ML estimates for possibly hypothetical materials

We ran ML-r²SCAN+rVV10 on NaSrHg (space group I4/mmm) and found that its predicted bandgap is 0.0 eV.

We ran ML-r²SCAN+rVV10 on the Ru (101̄1)/ML GeSe contact and found that its unrelaxed W_sep is 3.7 J/m^2.

When amorphous hafnium aluminum tantalum oxide (Hf₀.₆₅Al₀.₂₈Ta₀.₀₇O₁.₈₉₅) is calculated with ML-r²SCAN+rVV10 (remark: a learned potential made the glass), the density (d) is 8.1 g/cm³.

When trigonal La₂O₂Se (0001) on 4H SiC (0001)A is calculated with ML-r²SCAN+rVV10 with HSE06 band edges, the barrier height for holes going from La₂O₂Se to SiC is -0.7 eV.

We ran ML-r²SCAN+rVV10 on an AgCu₂AsS₄(100) slab (space group I4̄2m, #121) and found that its surface energy is 0.5 J/m^2.

When a Bi₃Tl/a-HfO₂ gate stack is calculated with ML-DFT-r2SCAN (remark: a learned potential made the glass), the rigid work of separation is 0.3 J/m^2.

We ran ML-DFT-r2SCAN on the Y₂In/InGaP₂ (110) interface and found that its areal energy density of the interface is -1.7 J/m^2.

We ran ML-r²SCAN+rVV10 on a dilute Zr impurity in As (space group R3̄m, #166) and found that its dissolution energy from the elemental solute is -0.5 eV.

We ran ML-r²SCAN+rVV10 on amorphous Si-Mg-K-Ge-O (cation ratio Si:Mg:K:Ge = 76:10:9:5) (remark: a learned potential made the glass) and found that its elastic modulus (E) is 58 GPa.

When amorphous Se-S-As (26 at.% S and 23 at.% As, balance Se) is calculated with ML-DFT-r2SCAN (remark: a learned potential made the glass), the DC dielectric constant is 9.

We ran ML-r²SCAN+rVV10 on Cd₆Re₃Te₄Cl₁₆ (space group C2/m, #12) (for T = 300 K) and found that its isotopically pure lattice thermal conductivity is 0.9 W/mK.

We ran ML-r²SCAN+rVV10 on amorphous hafnium zirconium aluminum oxide (Hf₀.₄₃Zr₀.₄Al₀.₁₇O₁.₉₁₅) (remark: a learned potential made the glass) and found that its formation energy per atom (E_form) is -3.6 eV/atom.

When a N dopant on a Se site in YScO₂Se (space group P2₁/m, #11) (in the growth environment that most promotes this defect) is calculated with ML-r²SCAN with HSE06 band edges (remark: further charges may be stable), the defect formation energy with E_F halfway between the VBM and CBM is 2.8 eV.

When HoHf₁₀GaN₆ (space group Cm, #8) is calculated with ML-DFT-r2SCAN (remark: 4f levels left out), the predicted bandgap is 0.0 eV.

When Sr₆Cr₂RuO₁₂ (space group C2/m, #12) is calculated with ML-DFT-r2SCAN, the shear modulus G is 79 GPa.

We ran ML-r²SCAN+rVV10 on Bi₂SbTe₂Se₈ (space group C2/m, #12) and found that its plasma frequency is 2.0 eV.

We ran ML-DFT-r2SCAN on a Nb₂Sb(310) slab (space group P4₂/mnm, #136) and found that its surface energy is 1.6 J/m^2.

We ran ML-DFT-r2SCAN on TaMn₂Sn₂S₇ (space group P6₃/mmc, #194) and found that its plasma frequency is 1.7 eV.

We ran ML-DFT-r2SCAN on a neutral Te monovacancy in RhTiTe₄ (space group C2/m, #12) (Te-rich) and found that its defect formation enthalpy ΔH_f is 1.3 eV.

We ran ML-DFT-r2SCAN on La₆Ni₁₅Ge₇ (space group Immm, #71) and found that its incompressibility is 114 GPa.

When Rb2SbF5 (space group Cmcm) is calculated with ML-DFT-r2SCAN, the incompressibility is 23 GPa.

We ran ML-r²SCAN+rVV10 with HSE06 band edges on mullite-type Bi₂Al₄O₉ (100) on cubic Ca₃SnO (110) and found that its barrier height for holes going from Bi₂Al₄O₉ to Ca₃SnO is -3.7 eV.

We ran ML-DFT-r2SCAN on Ag₂Cr₃Hf₄Si₃O₂₄ (space group C2, #5) and found that its predicted bandgap is 1.0 eV.

We ran ML-HSE06+SOC on the In₀.₁₈₇₅Ga₀.₈₁₂₅As₀.₅Sb₀.₅/In₀.₁₂₅Ga₀.₈₇₅As heterojunction grown on InAs(001) (remark: this method failed a lab check) and found that its barrier height for holes going from In₀.₁₈₇₅Ga₀.₈₁₂₅As₀.₅Sb₀.₅ to In₀.₁₂₅Ga₀.₈₇₅As is 0.1 eV.